Estimates for ideal, clean interfaces

Formula & Functional & Remark & W_sep [J/m^2] \\
\hline
Zr(0001)/GaPO4(0001) & surrogate r2SCAN+rVV10 & this method failed a lab check: work of separation & 3.1 \\
TiAl(101)/BaO-terminated cubic perovskite-structured BaTiO3(001) stack & surrogate r2SCAN+rVV10 & this method failed a lab check: a work of adhesion's change between two substrates & 0.6 \\